B3 Pd4 Zn1 (I4/mmm) | ML-r2SCAN | Im ε_inter at ħω = 1.25 eV: 19.8
B4 In1 Mo4 Zn1 (Pm) | ML-r2SCAN | Im ε_inter at ħω = 1.25 eV: 25.1
Ni2 Rh2 Ti1 (P6/mmm) | ML-r2SCAN | Im ε_inter at ħω = 1.25 eV: 41.6
Al4 Bi6 Li9 Pt18 Zr2 (C2/m) | ML-r2SCAN | Im ε_inter at ħω = 1.25 eV: 29.8
LiRhAl2 (P-3m1) | ML-r2SCAN | Im ε_inter at ħω = 1.25 eV: 13.5
Ge2 Si1 Y2 (Immm) | ML-r2SCAN | Im ε_inter at ħω = 1.25 eV: 22.9
AlCr4 (I4/mmm) | ML-r2SCAN | Im ε_inter at ħω = 1.25 eV: 23.0
Al6 Ba1 Y5 (Immm) | ML-r2SCAN | Im ε_inter at ħω = 1.25 eV: 30.1
Ni3 V4 W1 (Fmm2) | ML-r2SCAN | Im ε_inter at ħω = 1.25 eV: 46.7
Pd2 Sb3 Y1 (P6/mmm) | ML-r2SCAN | Im ε_inter at ħω = 1.25 eV: 26.5
Mg2 Sn1 Sr1 (P4/nmm) | ML-r2SCAN | Im ε_inter at ħω = 1.25 eV: 13.2
Mg3 Pd2 Sn3 W1 (P-62m) | ML-r2SCAN | Im ε_inter at ħω = 1.25 eV: 26.1